Estimated by a model fitted to DFT

According to surrogate r²SCAN+rVV10, cubic perovskite RbGeI3(100) covered by monoclinic Ga2O3(100) has a work of separation of 0.23 J/m2.

At the surrogate r²SCAN+rVV10 level, tetragonal BaTiO3(100) covered by MAX-phase V2GaC(10-10) (remark: this method failed a lab check: work of separation) shows a work of separation of 1.24 J/m2.